However they are worded, all statements below give machine-learned estimates of the named method's results, not calculations or measurements. Some random noise has been added.

For reference, the ML-predicted r2SCAN film-substrate work of separation (including relaxation, with the impurity remaining on the surface where it is more stable) for an overlayer of Co(0001) on Al-terminated V2AlC(0001) with Cl impurities at 1.4e15 cm⁻² at the buried interface (remark: not checked against measurements) is 1.70 J/m^2.
For one Ti atom in an interstitial position at the junction of Rh (fcc) and Si(001) (remark: an idealized interface), ML-predicted r2SCAN gives the interface segregation energy (lowest-energy interface site minus semiconductor bulk site) as -3.0 eV.
The short answer is that the ML-predicted HSE06 binding energy (cost of moving the two defects far apart, all species neutral) for a single W adatom and one Cd atom in place of a host Te atom on neighbouring sites in MoTe2 monolayer is 1.08 eV.
ML-predicted r²SCAN+rVV10 | Ga(010) in contact with NaF(001) across an interface containing Cl impurities at 2.9e14 cm⁻² (remark: this method failed a lab check: a work of adhesion's change between two substrates) | relaxed film-substrate work of separation | 0.4 J/m^2
The table lists the ML-predicted HSE06 binding energy (drop in energy from two distant neutral defects to one neutral pair) for MoS2 monolayer with one Ba atom in place of a host Mo atom sitting right next to the Sb-on-S substitution as 0.6 eV.
Within ML-predicted HSE06, the binding energy of the complex (> 0 is attractive) for neutral defects for the In-Br pair (In<sub>Si</sub>–Br<sub>Ge</sub>) in zinc-blende Si<sub>0.5</sub>Ge<sub>0.5</sub> (an ordered alloy) comes to about 2.2 eV.
Checked the ML-predicted r²SCAN+rVV10 work of separation (relaxed separated slabs minus the joined interface, per unit area, with the impurity on its preferred side) for WO2(111) coated with W(110), with Ti impurities at 5.5e14 cm⁻² at the boundary (remark: this method has passed no lab check, and failed one on pairs that react) and got 3.3 J/m^2.
Going by ML-predicted HSE06, the E<sub>bind</sub> (positive means attraction) for neutral pair from neutral constituents for a vacancy of Ge next to Ba on Ge's site in rutile GeO2 (P42/mnm) should be 3.9 eV.
What does ML-predicted HSE06 give for the binding energy (positive if they attract) (between neutral defects) of a vacancy of Ge next to Re on Ge's site in zinc-blende SiGe (F-43m, an ordered alloy)? about 0.19 eV.
For the hydrogen–zirconium complex (HO–ZrAl) in corundum (aluminum oxide), the ML-predicted HSE06 association energy for neutral defects (energy released on pairing) is 3.4 eV.
In ML-predicted HSE06, the capture energy (drop in energy on adding one neutral interstitial to the neutral cluster) associated with Ta at an interstitial site bound to a single SeV defect in diamond cubic Si (Fd-3m) is about 3.3 eV.
We report the ML-predicted HSE06 binding energy for neutral pair from neutral constituents (> 0 is attractive) for the Se–W complex (Se_{N}–W_{i}) in Al1 N1 as 0.2 eV.
